{"compound": "Fe5Si3 contact to SiGe(110)", "method": "ML-r2SCAN with HSE06 band edges", "remark": "this method failed a lab check", "electron Schottky barrier [eV]": 0.63}
{"compound": "HfIrAu2", "space_group": "Pmmn", "system": "(001) surface", "method": "ML-r2SCAN", "work function φ [eV]": 4.88}
{"compound": "amorphous Hf39Al40Zr13La8 oxynitride with 50% N", "method": "ML-r2SCAN with HSE06's shift", "remark": "a learned potential made the glass; this method failed a lab check", "estimated Tauc band gap [eV]": 3.50}
{"compound": "GaN/In0.0625Al0.6875Ga0.25N heterojunction grown on Al0.1875Ga0.8125N(10−10)", "method": "ML-HSE06 + spin-orbit coupling", "remark": "this method failed a lab check", "conduction band offset Ec(In0.0625Al0.6875Ga0.25N) − Ec(GaN) [eV]": 0.49}